CuHg2O2F in R-3m, #166; ML-r2SCAN+rVV10; hole eff. mass: 1.66 m_0
PdCs4P2Se8 in P2_1/c, #14; ML-r2SCAN+rVV10; hole eff. mass: 5.0 m_0